Crystal	Method	Remark	Energy of formation (E_form) [eV per atom]
melt-quenched amorphous Si26.4Y9.4Al1.9O47.3N14.9	ML-r2SCAN meta-GGA	a learned potential made the glass	-2.6
melt-quenched amorphous germanium-silicon-arsenic-selenium (3 at.% Ge, 12 at.% Si, 25 at.% As and 60 at.% Se)	ML-r2SCAN+D3	a learned potential made the glass	-0.2
melt-quenched amorphous gallium-germanium-sulfur (17 at.% Ga, 22 at.% Ge and 61 at.% S)	ML-r2SCAN+D3	a learned potential made the glass	-0.4
melt-quenched amorphous silicon-antimony-tellurium-selenium (4 at.% Si, 8 at.% Sb, 37 at.% Te and 51 at.% Se)	ML-r2SCAN+D3	a learned potential made the glass	0.0